# Surrogate-model predictions for known or invented materials (not first-principles results)

[ML-r²SCAN] Y₃AgHf₂ (space group P4/mmm, no. 123): compression modulus = 64 GPa
[ML-r²SCAN] Sm₂Zr₂C₃ (space group C2/m, no. 12): compression modulus = 119 GPa
[ML-r2SCAN+U] VP₃O₉ (vanadium(III) metaphosphate) (space group Cc, no. 9): compression modulus = 62 GPa
[ML-r2SCAN+rVV10] Sr₁₂Ge₆As₇Se₁₂ (space group R3m, no. 160): compression modulus = 44.6 GPa